Surrogate-model predictions

surrogate HSE06 run on In0.5Ga0.5As, with In and Ga in alternate (001) planes (the real alloy is mostly random), Mn_i defect directly beside a single Cd atom replacing In finished: binding energy of the pair in charge state 0 = 0.54 eV
estimated r2SCAN run on wurtzite ZnO, Mo on interstitial sites carrying total charge +3 finished: long-range migration barrier = 1.2 eV
surrogate HSE06 run on monoclinic HfO2, vacancy of O next to interstitial N finished: binding energy (positive if they attract) (between neutral defects) = 3.41 eV
ML-estimated HSE06 run on wurtzite GaN, 1NN complex of one P atom in place of a host N atom with Te occupying one N site (remark: shallow levels aren't counted) finished: +2/+1 ionization level above the VBM = 0.54 eV
estimated r2SCAN run on bulk 2H-WSe2, Mo interstitial in charge state +1 finished: diffusion barrier = 1.43 eV
estimated HSE06 run on α-quartz SiO2, first-neighbour pair formed by an interstitial Cu atom and the Sr-on-Si substitution finished: neutral binding energy = 6.84 eV
ML-estimated HSE run on elemental silicon-I, defect pair of the vanadium interstitial and the oxygen interstitial finished: complex binding energy (energy released on pairing) for O_i⁰ + vanadium_i⁺ → (O_i–vanadium_i)⁺ = 0.79 eV
surrogate HSE06 run on 2H-MoS2 in P63/mmc, Sc on Mo's site next to interstitial Ni finished: stabilization energy of the pair in Sc_Mo(-1) + Ni_i(+1) → Sc_Mo–Ni_i(0) = 0.82 eV
surrogate HSE06 run on alpha-quartz GeO2, W on Ge's site next to Zn on Ge's site finished: binding energy for W_Ge(+2) + Zn_Ge(-1) → W_Ge–Zn_Ge(+1) = 2.14 eV
estimated HSE06 run on cubic diamond (C), vanadium in an interstitial position adjacent to substitutional As finished: complex binding energy (As_{C}^{•} + vanadium_{i}^{•} → (As_{C}–vanadium_{i})^{••}, isolated defects minus complex) = -0.44 eV
ML-predicted HSE06 run on ZnTe in F-43m, vacancy-assisted Ge on Zn sites (with V_Zn) with charge -2, zinc-blende finished: migration barrier = 1.6 eV
ML-estimated HSE06 run on β-Si3N4, complex of a Ba_Si substitution and C replacing a N atom finished: complex binding energy for total charge +2 = 2.31 eV
estimated HSE06 run on zinc-blende GaP, In substituting for Ga next to a H_i interstitial finished: equilibrium binding energy at the valence band's top = 0.09 eV
ML-HSE06 run on bixbyite In2O3, nearest-neighbour pair of interstitial K and the Ca_In substitutional defect (remark: shallow levels aren't counted) finished: CBM-referenced depth of ε(+1/0) = 2.25 eV
estimated HSE06 run on wurtzite AlN, Si replacing a N atom next to substitutional Ti on the Al sublattice (remark: shallow levels aren't counted) finished: transition level above valence band (+4/+3) = 0.55 eV
ML-predicted HSE06 run on rutile SnO2 in P42/mnm, In_Sn substitution next to zirconium substituting for tin (remark: shallow levels aren't counted) finished: +1/0 thermodynamic level below the CBM = 2.6 eV